The following values are all machine-learning estimates of the named functional's results, rather than calculations or measurements. Some random noise has been added.

Within surrogate HSE06 hybrid DFT, the binding energy (positive if they attract) (between neutral defects) for Ni incorporated on the Ge sublattice neighboring a Cu interstitial defect in zinc-blende Si0.5Ge0.5 (compositionally ordered alloy) comes to 1.67 eV.
The binding energy (positive if they attract) (between neutral defects) obtained with surrogate HSE06 hybrid DFT for fluorine on a lattice site next to zirconium on a lattice site in diamond-cubic germanium is 2.9 eV.
Within the surrogate HSE06 hybrid DFT approximation, the binding energy of the complex (isolated defects minus complex) for neutral defects for the Ag–B complex (Ag_Si–B_i) in zinc-blende GeSi (chemically ordered alloy) takes the value about 2.7 eV.
We consider a Bi-vacancy complex (VGe–BiGe) in diamond-cubic germanium, for which the surrogate HSE06 hybrid DFT E<sub>bind</sub> (neutral defects, positive if bound) is 2.1 eV.
Surrogate HSE06 hybrid DFT pair binding energy for neutral defects (> 0 is attractive) for the beryllium-ruthenium pair (Be_Si–Ru_Si) in zinc-blende SiGe (compositionally ordered alloy): about 0.1 eV.
The surrogate HSE06 hybrid DFT result for the complex binding energy (neutral defects, isolated defects minus complex) of interstitial F next to interstitial H in zinc-blende SiGe (F-43m, an ordered alloy) is 1.03 eV.
As for a Pd–Pt defect pair (PdSi–PtSi) in diamond cubic elemental silicon (Fd$\bar{3}$m), the complex binding energy for neutral defects (positive means attraction) with surrogate HSE06 hybrid DFT comes out at 0.34 eV.
Density functional theory with surrogate HSE06 hybrid DFT puts the binding energy E_b (isolated defects minus complex) for neutral defects for the O–Zr complex (O_Ge–Zr_i) in zinc blende Si0.5Ge0.5 (#216, modeled as an ordered alloy) at about 2.51 eV.
The surrogate HSE06 hybrid DFT value of the complex binding energy (isolated defects minus complex) for neutral defects for a Co–S defect pair (Co$_\text{Si}$–S$_\text{i}$) in zinc-blende SiGe (F$\bar{4}$3m, ordered alloy phase) is 1.33 eV.
The short answer is that the surrogate HSE06 hybrid DFT pairing energy (positive means attraction) for neutral pair from neutral constituents for the Al-Ta pair (Al_Si–Taᵢ) in zinc-blende Si₀.₅Ge₀.₅ (F4̄3m, long-range-ordered alloy) is 1.5 eV.
Surrogate HSE06 hybrid DFT | a molybdenum–vacancy defect pair (Mo_{i}–v_{Ge}) in α-Ge | binding energy (positive if they attract) (between neutral defects) | 2.7 eV
